Machine-learning estimates, not calculations

- Im-3m Li(110) on P-3m1 SrMg2N2(10-11): ML-predicted r²SCAN+rVV10 (remark: this method failed a lab check: work of separation) work of separation 0.82 J/m²
- ZnGa2Te4(100) (I-4)/AgBr(100) (Fm-3m) interface: ML-predicted r²SCAN+rVV10 work of separation 0.35 J/m²
- P-6m2 WN(10-10) on Im-3m Cr(100): ML-predicted r²SCAN+rVV10 work of separation 3.78 J/m²
- LaGaO3(100) covered by Ti(0001): ML-predicted r²SCAN+rVV10 (remark: this method failed a lab check: a work of adhesion's change between two substrates) work of separation 3.72 J/m²
- BN(0001) (P63/mmc)/BaSnF6(11-20) (R-3) interface: ML-predicted r²SCAN+rVV10 work of separation 0.33 J/m²
- C2/m Ni3Sn4(20-1) on C2/c ZrMo2O8(20-1): ML-predicted r²SCAN+rVV10 (remark: this method failed a lab check: work of separation) work of separation 0.71 J/m²
- AlAs(111)A (F-43m)/ZnSe(111)B (F-43m) interface: ML-predicted r²SCAN+rVV10 work of separation 1.97 J/m²
- Pt2Si(112) (I4/mmm)/LaS(100) (Fm-3m) interface: ML-predicted r²SCAN+rVV10 work of separation 2.2 J/m²
- P-6m2 WC(11-20) on P4/mmm BaNb4O6(001): ML-predicted r²SCAN+rVV10 work of separation 1.99 J/m²
- YP(100) (Fm-3m)/CdP2(100) (Pna21) interface: ML-predicted r²SCAN+rVV10 (remark: this method failed a lab check: work of separation) work of separation 0.66 J/m²
- AlN(10-10) (P63mc)/KI(110) (Fm-3m) interface: ML-predicted r²SCAN+rVV10 work of separation 0.58 J/m²
- P6/mmm YSi2(11-20) on Pnnm Zr2Se(100): ML-predicted r²SCAN+rVV10 work of separation 1.42 J/m²
- NbB(010) (Cmcm)/WC(11-20) (P-6m2) interface: ML-predicted r²SCAN+rVV10 work of separation 4.62 J/m²
- V(111) (Im-3m)/CaIn2P2(0001) (P63/mmc) interface: ML-predicted r²SCAN+rVV10 (remark: this method failed a lab check: work of separation) work of separation 3.46 J/m²
- Ta3Al2C(110) (P4132)/MoC(11-20) (P-6m2) interface: ML-predicted r²SCAN+rVV10 work of separation 4.19 J/m²
- HgIn(01-12) (R-3m)/NaF(100) (Fm-3m) interface: ML-predicted r²SCAN+rVV10 (remark: this method failed a lab check: work of separation) work of separation 0.3 J/m²
- MoSe2(0001) (P63/mmc)/TeO3(0001) (R-3c) interface: ML-predicted r²SCAN+rVV10 work of separation 0.58 J/m²
- P41212 SiO2(101) on R-3 NiTiO3(0001): ML-predicted r²SCAN+rVV10 work of separation 1.31 J/m²
- AlP(100) (F-43m)/SrMoO4(001) (I41/a) interface: ML-predicted r²SCAN+rVV10 work of separation 1.38 J/m²
- Pd4Se(001) (P-421c)/HfSiS(001) (P4/nmm) interface: ML-predicted r²SCAN+rVV10 work of separation 1.57 J/m²
- Pm-3m SmRh(110) on Pmmm KAuO2(010): ML-predicted r²SCAN+rVV10 (remark: this method failed a lab check: work of separation) work of separation 0.86 J/m²
- P-3m1 SiTe2(01-11) on Fm-3m MgS(100): ML-predicted r²SCAN+rVV10 (remark: this method failed a lab check: work of separation) work of separation 0.33 J/m²
- LaSe(100) (Fm-3m)/Sr3Ti2O7(001) (I4/mmm) interface: ML-predicted r²SCAN+rVV10 (remark: this method failed a lab check: work of separation) work of separation 0.79 J/m²
- TeO2(101) (P41212)/ScVO4(110) (I41/amd) interface: ML-predicted r²SCAN+rVV10 work of separation 0.59 J/m²
- CuSe2(010) (Pnnm)/Ta2O5(100) (C2/c) interface: ML-predicted r²SCAN+rVV10 (remark: this method failed a lab check: work of separation) work of separation 0.46 J/m²
- Mo3Te4(10-11) (R-3)/Nb3Ge(100) (Pm-3n) interface: ML-predicted r²SCAN+rVV10 work of separation 2.43 J/m²
- MgCu2(111) (Fd-3m)/VTc(111) (Pm-3m) interface: ML-predicted r²SCAN+rVV10 work of separation 3.55 J/m²
- Sb(0001) (R-3m)/Bi2Ir2O7(100) (Fd-3m) interface: ML-predicted r²SCAN+rVV10 work of separation 0.59 J/m²
- Fm-3m Be2C(111) on Pnnm FeAs2(001): ML-predicted r²SCAN+rVV10 work of separation 1.44 J/m²
- PtCoO2(01-12) (R-3m)/V2C(010) (Pbcn) interface: ML-predicted r²SCAN+rVV10 work of separation 3.68 J/m²
- ZrAl3(101) (I4/mmm)/Au(110) (Fm-3m) interface: ML-predicted r²SCAN+rVV10 work of separation 3.44 J/m²
- Fm-3m NbN(100) on C2/c SrGa4O7(001): ML-predicted r²SCAN+rVV10 (remark: this method failed a lab check: work of separation) work of separation 1.84 J/m²